Machine-learning estimates, not calculations

| compound | symmetry | system | functional | remark | ε(3+/1+) − E_v [eV] |
|---|---|---|---|---|---|
| beta-Ga2O3 | C2/m | interstitial O next to interstitial vanadium (V, which isn't a vacancy) | ML-predicted HSE06 | shallow levels aren't counted | 1.71 |